Output of a DFT surrogate for known or invented materials (not simulated directly):

With ML-r²SCAN+rVV10, we obtain for Ca(111) deposited on LaInO$_{3}$(001) (orthorhombic perovskite structure) (remark: this method failed a lab check) a W$_{sep}$ of 2.37 J/m2.

With ML-r²SCAN+rVV10, we obtain for Pt3Sn(111) on BaO-ended BaSnO3(001) (cubic perovskite structure) (remark: this method failed a lab check) a W$_{sep}$ of 0.87 J/m2.

With ML-r²SCAN+rVV10, we obtain for Ca(001) deposited on Pd$_{2}$Si(10$\bar{1}$1) (Fe2P structure) (remark: this method failed a lab check) a W$_{sep}$ of 2.25 J/m2.

With ML-r²SCAN+rVV10, we obtain for Mo(110) deposited on NiSi$_{2}$(110) (fluorite structure) (remark: this method failed a lab check) a W$_{sep}$ of 4.24 J/m2.

Calculations on AgMg(110) on Ta2Si(112) (CuAl2 structure) with ML-r²SCAN+rVV10 (remark: this method failed a lab check) yield a W$_{sep}$ of 2.53 J/m2.

Calculations on Pt(001) deposited on TiC(001) (rock salt structure) with ML-r²SCAN+rVV10 (remark: this method failed a lab check) yield a W$_{sep}$ of 3.59 J/m2.

Calculations on TiN(001) on Zr-ended Zr2SnC(0001) (211 MAX structure) with ML-r²SCAN+rVV10 (remark: this method failed a lab check) yield a W$_{sep}$ of 2.82 J/m2.

Calculations on La(001) on B-ended VB2(0001) (aluminium diboride structure) with ML-r²SCAN+rVV10 (remark: this method failed a lab check) yield a W$_{sep}$ of 3.99 J/m2.